* Sc3CoC4 on top of AlAs(110): ML-r2SCAN areal energy density of the interface 0.21 J/m²
* Hf5Ge3 on top of Cd2SeTe(001): ML-r2SCAN areal energy density of the interface 0.01 J/m²
* AuZn on top of 6H-SiC(0001): ML-r2SCAN areal energy density of the interface 1.63 J/m²
* Ni2Ge on top of GaN(0001): ML-r2SCAN areal energy density of the interface 1.69 J/m²